{"formula": "Ni15SrCu8O24", "sg": "C2", "xc": "ML-r2SCAN+U", "predicted band-gap energy [eV]": 1.32}